Provenance: each value below was estimated by a machine-learned model emulating the named method, and none was calculated or measured. Some random noise has been added.

For an interstitial Pt atom placed at the Yb-on-Ge(111) interface (remark: an idealized interface), we find the surrogate r2SCAN segregation energy (minimum dopant energy over interface sites minus its energy within the semiconductor) to be about -2.7 eV.
The surrogate r2SCAN result for the interface segregation energy (referenced to the dopant inside the semiconductor, negative if the best interface site attracts it) of substitutional Sb in the interfacial region of TiAl2/Si(111) (remark: an idealized interface) is about -0.70 eV.
With the surrogate r2SCAN functional, the interfacial segregation energy for the Zr_i defect at the junction of Er and SiGe(001) (remark: an idealized interface) works out to -2.4 eV.
Question: For the Sc interstitial in the interfacial region of Nb3Pt/Si(001) (remark: an idealized interface), what is the segregation energy (energy change on moving the dopant from inside the semiconductor to its most stable interface site) in surrogate r2SCAN? Answer: about -2.6 eV.
In surrogate r2SCAN, the best-site segregation energy associated with interstitial H at the interface that Si(110) forms with ScCo (remark: an idealized interface) is about -0.93 eV.
Surrogate r2SCAN predicts the best-site segregation energy (interface minus semiconductor interior) for S at an interstitial site at the Si(001) face beneath a layer of Cd (remark: an idealized interface) to be about -2.9 eV.
Within surrogate r2SCAN, the segregation energy (energy change on moving the dopant from inside the semiconductor to its most stable interface site) for substitutional Sn placed at the Ti5Si3 (Mn5Si3 type)-on-SiGe(001) interface (remark: an idealized interface) comes to -0.34 eV.
The predicted solute segregation energy (energy with the dopant at its preferred interface site less that with it in the semiconductor) for one F atom in an interstitial position sitting between the W (bcc) film and the Ge(001) surface (remark: an idealized interface), using surrogate r2SCAN, is -0.58 eV.
Note that the surrogate r2SCAN best-site segregation energy (interface minus semiconductor interior) for Ru at an interstitial site where Rh2Ge (Co2Si type) meets SiGe(001) (remark: an idealized interface) is -3.1 eV.
For the interface segregation energy (referenced to the dopant inside the semiconductor, negative if the best interface site attracts it) for one P atom in place of a host Si atom placed at the Cu (fcc)-on-Si(001) interface (remark: an idealized interface), the surrogate r2SCAN value is -0.9 eV.
For H at an interstitial site at the interface between amorphous HfO2 and Ge(001) (remark: an idealized interface; a learned potential made the glass), the surrogate r2SCAN segregation energy is -1.7 eV.
Within the surrogate r2SCAN approximation, the interfacial dopant segregation energy for a single Se atom replacing Si at the junction of Ba (bcc) and Si(001) (remark: an idealized interface) takes the value -2.2 eV.
In the case of the S interstitial at the SiGe(110) face beneath a layer of Al (remark: an idealized interface), the best-site segregation energy (interface minus semiconductor interior) from surrogate r2SCAN is -1.42 eV.
For Pt at an interstitial site at the junction of Y3Au2 and SiGe(001) (remark: an idealized interface), the surrogate r2SCAN interfacial segregation energy is about -2.4 eV.
According to surrogate r2SCAN, the dopant segregation energy (best interface site relative to the semiconductor interior, negative if the interface is preferred) for BaSi (relaxed from COD 2311051) on Si(001) with an extra Ag atom between lattice sites at the interface (remark: an idealized interface) equals -2.6 eV.
The best-site segregation energy (interface minus semiconductor interior) for the N-on-Si substitution at the interface between ZrGe and SiGe(110) (remark: an idealized interface), according to surrogate r2SCAN, is -2.4 eV.
Next is N on a host lattice site located at the SiGe(110)/TaSi2 boundary (remark: an idealized interface), where surrogate r2SCAN puts the interface segregation energy at -2.1 eV.
The interface segregation energy (referenced to the dopant inside the semiconductor, negative if the best interface site attracts it) for Cl at an interstitial site at the Be5Au (relaxed from COD 1510596)/Si(001) interface (remark: an idealized interface), according to surrogate r2SCAN, is -4.1 eV.
